Estimated by a model fitted to DFT

Q: What does ML-predicted r2SCAN+rVV10 give for the La(111)–MnP-type NiSi(111) interface (remark: this method has passed no lab check, and failed one on pairs that react)?
A: The work of separation is 3 J/m².

Q: What does ML-predicted r2SCAN+rVV10 give for a rhombohedral Ti₅Al₂C₃(0001)/rhombohedral BiAlO₃(112̄0) stack (remark: this method failed a lab check: work of separation)?
A: The work of separation is 4.4 J/m².

Q: What does ML-predicted r2SCAN+rVV10 give for a trigonal Ta₂C(0001)/fcc Al(110) stack?
A: The work of separation is 3.9 J/m².

Task: estimate the ML-predicted r2SCAN+rVV10 result for Fm-3m Co(110) on R-3m PdCoO2(0001).
Answer: work of separation 4.6 J/m²